Machine-learning estimates, not calculations

Calculations on B in place of one C atom paired with substitutional Pt on the C sublattice in cubic diamond (C) with ML-predicted HSE06 (remark: shallow levels aren't counted) yield a E_C − ε(0/-1) of 2.49 eV. Calculations on a K_Hf substitution next to substitutional Ti on the Hf sublattice in HfZrO4 [Pc] (an ordered alloy) with ML-predicted HSE06 (remark: shallow levels aren't counted) yield a -1/-3 level below the conduction band minimum of 3.73 eV. Calculations on the Cu interstitial directly beside Ge on the Zn sublattice in ZnTe [F-43m] with ML-predicted HSE06 (remark: shallow levels aren't counted) yield a CBM-referenced depth of ε(+1/-1) of 0.27 eV. With ML-HSE06, we obtain for a complex of one Zn atom in place of a host Hf atom and the In_Hf substitutional defect at nearest-neighbour separation in HfSiO4 [I41/amd] (remark: shallow levels aren't counted) a transition level below conduction band (+1/0) of 7.05 eV. Calculations on one Be atom in place of a host Si atom next to substitutional B on the Si site in alpha-quartz SiO2 with estimated HSE06 (remark: shallow levels aren't counted) yield an energy of the -1/-2 transition below the conduction band bottom of 4.23 eV. Calculations on interstitial H next to interstitial Na in diamond cubic Si [Fd-3m] with ML-HSE06 (remark: shallow levels aren't counted) yield a E_C − ε(+2/0) of 1 eV. Calculations on interstitial Si in the first coordination shell of a single Ta atom replacing C in 4H-SiC [P63mc] with ML-HSE06 (remark: shallow levels aren't counted) yield a transition level below conduction band (+1/0) of 0.83 eV. Calculations on substitutional Sr on the Mg sublattice beside As at a Mg site in rock-salt MgO with surrogate HSE06 (remark: shallow levels aren't counted) yield a E_C − ε(+1/-1) of 1.72 eV. With ML-HSE06, we obtain for Se on N's site next to interstitial N in wurtzite GaN (remark: shallow levels aren't counted) a distance of the +4/+2 level below the conduction band of 3.14 eV. Calculations on Zr on the Mo site next to a F_i interstitial in 2H-MoS2 [P63/mmc] with estimated HSE06 (remark: shallow levels aren't counted) yield a -2/-3 level below the conduction band minimum of 0.9 eV. Calculations on a nearest-neighbor pair of molybdenum at a boron site and a carbon atom occupying a boron site in hexagonal BN with ML-estimated HSE06 (remark: shallow levels aren't counted) yield a charge transition level (-1/-2) below the conduction band minimum of 0.29 eV. With estimated HSE06, we obtain for the Cl_O-Na_Al complex in theta-Al2O3 [C2/m] (remark: shallow levels aren't counted) a transition level below conduction band (+1/0) of 5.54 eV.